crystal & symmetry & theory & result \\
\hline
sodium iodate (NaIO$_{3}$) & Pnma & ML-hybrid DFT (HSE06) & ε$_{∞}$ 3.1 \\
C17H17BrN2 & P-1 & ML-DFT (r2SCAN) & r2SCAN high-frequency relative permittivity 3.0 \\
Ca2Al2O5 & Pmna & ML-hybrid DFT (HSE06) & ε$_{∞}$ 3.0 \\
F8 Mg2 Sr1 V1 & Cmmm & ML-hybrid DFT (HSE06) & ε$_{∞}$ 2.0 \\
Bi3 K3 Np1 Pd1 S9 & R$\bar{3}$m & ML-DFT (r2SCAN) & r2SCAN high-frequency relative permittivity 7.9 \\
ZnPbBi2TiZr2O12 & I4mm & ML-DFT (r2SCAN) & r2SCAN high-frequency relative permittivity 5.6 \\
Ba1 Li2 O8 W2 & P1 & ML-DFT (r2SCAN) & r2SCAN high-frequency relative permittivity 3.0 \\
Al5 As3 S3 & Pmm2 & ML-hybrid DFT (HSE06) & ε$_{∞}$ 6.0 \\
CoBi2B2O7 & P21/m & ML-hybrid DFT (HSE06) & ε$_{∞}$ 4.4 \\
Al2 Ca1 Mg2 N4 & Cm & ML-hybrid DFT (HSE06) & ε$_{∞}$ 4.6 \\
O1 Te2 Y2 & P6$_{3}$22 & ML-DFT (r2SCAN) & ε$_{∞}$ 8.0 \\
Ag3 Dy3 Sb4 & I$\bar{4}$3d & ML-DFT (r2SCAN) & r2SCAN high-frequency relative permittivity 23 \\
Er1 F5 Zn1 & C2/c & ML-PBE0 & ε$_{∞}$ 2.1 \\
Cr1 O6 P1 Ti1 & Pc & ML-HSE06, on the structure from r2SCAN+U & ion-clamped dielectric constant from the HSE06 hybrid functional 4.6 \\
Al4As3P & P-43m & ML-hybrid DFT (HSE06) & ε$_{∞}$ 7.9 \\
P2 Rb1 & P4$_{3}$2$_{1}$2 & ML-hybrid DFT (HSE06) & ε$_{∞}$ 5.0 \\